crystal; method; interfacial energy γ [J m-2]
RhSn₂/Ga₂AsP(110) contact; ML-DFT-r2SCAN; 0.90
TiSb₂/6H-SiC(0001̄) contact; ML-DFT-r2SCAN; 1.73
Pt3Ga on AlN(10-10); ML-DFT-r2SCAN; 1.75
RuAl/InAlAs₂(001) contact; ML-DFT-r2SCAN; 1.03